Surrogate-model predictions

formula  symmetry  case  theory  remark  result
orthorhombic Si2N2O  -  Ge on Si's site next to Mg on Si's site  ML-estimated HSE06  shallow levels aren't counted  0/-1 charge-state transition energy above the VBM 1.4 eV
diamond cubic Si  Fd-3m  one Cu atom in an interstitial position as a nearest neighbour of a single Si vacancy  surrogate HSE06  shallow levels aren't counted  ε(0/-1) above the valence band maximum 0.66 eV
polar orthorhombic HfO2  Pca21  nearest-neighbour configuration of a single K atom replacing Hf and one C atom in place of a host O atom  ML-predicted HSE06  shallow levels aren't counted  +3/+1 level relative to the VBM 2.85 eV
bulk hexagonal BN  -  nearest-neighbor pair of a missing B atom and Ge in place of one B atom  ML-predicted HSE06  shallow levels aren't counted  transition level above valence band (-1/-2) 3.78 eV
α-quartz GeO2  -  Nb on Ge's site next to interstitial Li  surrogate HSE06  shallow levels aren't counted  transition level above valence band (+1/0) 4.22 eV
bulk 2H-WS2  -  fluorine interstitial beside hafnium at a tungsten site  ML-HSE06  shallow levels aren't counted  transition level above valence band (-2/-3) 1.1 eV
bixbyite In2O3  -  substitutional Ca on the In site immediately neighbouring Be occupying one In site  ML-HSE06  shallow levels aren't counted  position of the -1/-2 level above the VBM 1.78 eV
zinc-blende InP  -  beryllium on the indium site next to substitutional nickel on the indium sublattice  ML-predicted HSE06  shallow levels aren't counted  transition level above valence band (0/-1) 0.33 eV
diamond  -  Fe interstitial as a nearest neighbour of a single Si atom replacing C  ML-HSE06  shallow levels aren't counted  +2/+1 thermodynamic level (from VBM) 0.88 eV
SiGe, ordered as zinc blende (the real alloy is random)  -  interstitial Fe next to interstitial Mn  ML-predicted HSE06  shallow levels aren't counted  energy of the +1/0 transition above the valence band top 0.84 eV
cubic gallium(III) phosphide  -  defect pair of an interstitial vanadium atom and a substitutional zinc impurity at the gallium site  surrogate HSE06 hybrid DFT  shallow levels aren't counted  (−/0) thermodynamic transition level above the valence band edge 2.12 eV
zircon-type ZrSiO4  -  scandium in place of one zirconium atom paired with a vacant silicon site  estimated HSE06  shallow levels aren't counted  0/-1 level, VBM-referenced 1.13 eV